Task: estimate the ML-r2SCAN with HSE06 band edges result for TiH2 on ZnTe(001) (remark: this method failed a lab check).
Answer: n-type Schottky barrier height 1.00 eV